Values estimated by a neural network for possibly hypothetical materials (not first-principles results):

a film of GdB2 on AlGaAs2(110) was studied in ML-r2SCAN meta-GGA, where its interfacial energy equals 0.3 J m-2. Within ML-HSE06 hybrid DFT, Rb6Y2P2Cl4O9 (space group R-3c) is found to have an electronic part of the relative permittivity (ε_el) of 2.5. Within ML-r2SCAN meta-GGA, Mg3(SO4)2(SeO4) (space group Cmc2_1) is found to have an effective mass (holes) of 8 m₀. Antisite barium on the scandium sublattice in Ba2ScBTe5 (space group Cmc2_1) was studied in ML-HSE06 hybrid DFT (remark: further charges may be stable), where its (0/-1) CTL above the VBM equals 0.1 eV.